Estimated by a model fitted to DFT

1. cuprite Cu2O, manganese atom at an interstitial site beside silicon substituting for copper: ML-estimated HSE06 pair binding energy (Si_Cu(+1) + Mn_i(0) → Si_Cu–Mn_i(+1)) 1.2 eV
2. α-GaN, complex of a Co interstitial and an extra, interstitial O atom: ML-HSE06 binding energy of the +3 complex 0.48 eV
3. β-Ga2O3, O vacancy next to As occupying one Ga site: ML-predicted HSE06 reaction energy gain for As_Ga(+2) + v_O(0) → As_Ga–v_O(+2) 0.93 eV
4. anatase (TiO2), Be interstitial beside a Zn_Ti substitution: ML-predicted HSE06 binding energy with pair and constituents neutral 5.81 eV
5. wurtzite ZnO (P63mc), interstitial vanadium (V, which isn't a vacancy) next to interstitial Zn: ML-estimated HSE06 association energy (vanadium_i⁺ + Zn_i²⁺ + 2 e⁻ ⇌ (vanadium_i–Zn_i)⁺, > 0 is attractive) 0.19 eV
6. β-Si3N4 (P63/m), nearest-neighbor pair of P substituting for Si and Ag on the Si site: ML-estimated HSE06 binding energy with pair and constituents neutral 4.87 eV
7. crystalline InGaZnO4, with Ga and Zn ordered in rows, Ca on Zn's site next to Na on In's site: estimated HSE06 binding energy (positive if they attract) (between neutral defects) 0.23 eV
8. α-Al2O3, As_O substitution next to substitutional hafnium on the aluminum sublattice: estimated HSE06 binding energy (positive if they attract) (As_O(+5) + Hf_Al(+1) → As_O–Hf_Al(+6)) -1.46 eV